Rough figures, taken from calculations and perturbed at random.

Evaluating the segregation energy (from the interior of Ge) for O as an interstitial at the interface of Ge on Si(110) (0.8×10¹⁴ per cm²) with approximate r2SCAN gives about -1.57 eV.
Entry for a defect pair of an O interstitial and a Ta substitutional on Zr in monoclinic zirconium oxide (P2₁/c): approximate HSE06 binding energy (positive if they attract) (between neutral defects) = about 1.8 eV.
For the binding energy (positive if they attract) (between neutral defects) of Te on As's site next to Te on As's site in zinc-blende AlAs (F-43m) (remark: the host may rearrange around Te_As–Te_As(0)), approximate HSE06 yields about -0.3 eV.
Going by approximate HSE06+SOC, the hole barrier from the first layer into the second for the Ge/ZnSTe (50% Te) interface (substrate: Ge(110)) should be 1.1 eV.
